monoclinic lithium magnesium gallium selenide (Li4MgGa2Se6) in #5, (001) face, from the bulk band edges by ML-DFT-r2SCAN -> ionization potential (IP) 5.79 eV
orthorhombic bismuth scandium oxide (Bi3ScO6) in #36, (010) face, from the bulk band edges by ML-DFT-r2SCAN -> ionization potential (IP) 6.02 eV
monoclinic barium copper vanadium sulfide (Ba2Cu3VS6) in #15, (100) face, from the bulk band edges by ML-DFT-HSE06 -> ionization potential (IP) 4.86 eV
monoclinic lanthanum scandium rhodium sulfide (La2ScRhS6) in #14, (11-1) face, from the bulk band edges by ML-DFT-r2SCAN -> ionization potential (IP) 5.54 eV